Task: estimate the ML-r2SCAN result for CuBiO4 in C2/c (at 300 K).
Answer: median speed of heat-carrying phonons 2.27 km s⁻¹

Q: What does ML-r2SCAN give for Lu2BeSnO6 in P21/c (at 300 K)?
A: The median speed of heat-carrying phonons is 2.87 km s⁻¹.

Q: What does ML-r2SCAN give for Ca$_{3}$P$_{2}$ (calcium phosphide) in #137 (temp. 300 K)?
A: The median speed of heat-carrying phonons is 3.00 km s⁻¹.

Task: estimate the ML-r2SCAN result for Hg2Zn2P2O in C2/m (at 300 K).
Answer: median speed of heat-carrying phonons 1.63 km s⁻¹

Q: What does ML-r²SCAN+U give for ZnMnIr$_{4}$O$_{8}$ in #2 (temp. 300 K)?
A: The median speed of heat-carrying phonons is 2.56 km s⁻¹.

Task: estimate the ML-r2SCAN result for wurtz-kesterite Li$_{2}$ZnGeSe$_{4}$ (temp. 300 K).
Answer: median speed of heat-carrying phonons 1.84 km s⁻¹

Task: estimate the ML-r²SCAN+U result for trigonal BaMoPO6 in P312 (T/K = 300).
Answer: median speed of heat-carrying phonons 2.76 km s⁻¹

Q: What does ML-r²SCAN+U give for SiPdRu$_{2}$O$_{8}$ in #14 (temp. 300 K)?
A: The median speed of heat-carrying phonons is 4.04 km s⁻¹.